Values estimated by a neural network for known or invented materials

formula	method	work of adhesion W$_{adh}$ for rigid separation [J/m²]
monolayer SnSe on Zn(10-10)	ML-r²SCAN+rVV10	0.57
Td-MoTe$_2$/1L-MoSSe (Se side down) junction	ML-r²SCAN+rVV10	0.27